In the case of In0.86Sn0.14, the room-temperature ML-estimated electrical resistivity is 9 μΩ cm.